Predictions of a model fitted to DFT for real and hypothetical materials.

With ML-r2SCAN meta-GGA, we obtain for WV (Cmmm) a spin polarization ratio at the Fermi energy (absolute value) of 2.8 %.